Approximate values: calculated results with some random noise added.

For a system consisting of oxygen substituted for nitrogen at the interface of AlN grown on GaN(0001) (incorporated dose: 2.85x10^14 at/cm2), the approximate DFT-r2SCAN partition energy (inside AlN less inside GaN) is 0.76 eV.
System: O substituting for As or P at the In0.5Al0.5As/InP(001) interface (incorporated dose: 1.43x10^14 at/cm2); functional: approximate DFT-HSE06; partition energy (inside In0.5Al0.5As less inside InP): about -0.86 eV.
The approximate DFT-r2SCAN functional places the partition energy (inside Ge less inside Si) for Zn replacing Ge or Si at the interface between Ge and the Si(111) substrate (incorporated dose: 1.95x10^14 at/cm2) at -0.86 eV.
The approximate DFT-r2SCAN value of the partition energy (inside Si0.5Ge0.5 less inside Si) for an interstitial lithium impurity at the film-substrate interface of Si0.5Ge0.5 on Si(001) (incorporated dose: 1.69x10^14 at/cm2) (remark: the alloy is an ordered stand-in) is -0.06 eV.
The table lists the approximate DFT-HSE06 partition energy (inside GaAs less inside Ge) for an interstitial copper impurity at the film-substrate interface of GaAs on Ge(001) (incorporated dose: 1.55x10^14 at/cm2) (remark: another sort of site lies lower) as about 0.30 eV.
For arsenic replacing germanium or silicon at the interface between the Ge layer and the Si0.25Ge0.75(001) substrate (incorporated dose: 1.59x10^14 at/cm2) (remark: the alloy is an ordered stand-in), the approximate DFT-HSE06 partition energy (inside Ge less inside Si0.25Ge0.75) is about 0.12 eV.
Q: What is the approximate DFT-HSE06 partition energy (inside Al0.25Ga0.75As less inside GaAs) for carbon substituted for arsenic at the interface of Al0.25Ga0.75As grown on GaAs(001) (incorporated dose: 1.56x10^14 at/cm2)? A: about -0.1 eV.
For B_Ge or B_Si at the Si0.75Ge0.25/Si(001) interface (incorporated dose: 1.69x10^14 at/cm2) (remark: the alloy is an ordered stand-in), the partition energy (inside Si0.75Ge0.25 less inside Si) at the approximate DFT-r2SCAN level of theory is 0.0 eV.
If approximate DFT-r2SCAN is used for an interstitial fluorine impurity at the film-substrate interface of GaAs on Ge(001) (incorporated dose: 1.55x10^14 at/cm2), the resulting partition energy (inside GaAs less inside Ge) is about -0.18 eV.
For P in place of As at the interface of Al0.25Ga0.75As on GaAs(001) (1.56×10¹⁴ per cm²), the partition energy (inside Al0.25Ga0.75As less inside GaAs) expected from approximate DFT-r2SCAN is about -0.1 eV.
For the partition energy (inside In0.5Ga0.5P less inside GaAs) for Cd substituting for Ga or In at the In0.5Ga0.5P/GaAs(001) interface (incorporated dose: 1.56x10^14 at/cm2), the approximate DFT-r2SCAN value is 0.11 eV.
As for tellurium replacing germanium or silicon at the interface between the Ge layer and the Si0.25Ge0.75(001) substrate (incorporated dose: 1.59x10^14 at/cm2) (remark: the alloy is an ordered stand-in), the partition energy (inside Ge less inside Si0.25Ge0.75) with approximate DFT-r2SCAN comes out at 0.03 eV.
System: Bi_Ge or Bi_Si at the Si0.75Ge0.25/Si(001) interface (incorporated dose: 1.69x10^14 at/cm2) (remark: the alloy is an ordered stand-in); functional: approximate DFT-HSE06; partition energy (inside Si0.75Ge0.25 less inside Si): about -0.11 eV.
Approximate DFT-r2SCAN predicts the partition energy (inside In0.25Ga0.75As less inside GaAs) for Fe substituting for Ga or In at the In0.25Ga0.75As/GaAs(001) interface (incorporated dose: 1.56x10^14 at/cm2) to be -0.07 eV.
For Ga_Ge or Ga_Si at the Si0.5Ge0.5/Si(111) interface (incorporated dose: 1.95x10^14 at/cm2) (remark: the alloy is an ordered stand-in), we find the approximate DFT-HSE06 partition energy (inside Si0.5Ge0.5 less inside Si) to be -0.4 eV.
Approximate DFT-r2SCAN puts the partition energy (inside Al0.25Ga0.75N less inside GaN) for Bi in place of N at the interface of Al0.25Ga0.75N on GaN(0001) (2.85×10¹⁴ per cm²) at about 0.4 eV.
When B substituting for Al or Ga at the AlN/GaN(0001) interface (incorporated dose: 2.85x10^14 at/cm2) is treated with approximate DFT-r2SCAN, the partition energy (inside AlN less inside GaN) is 0.2 eV.
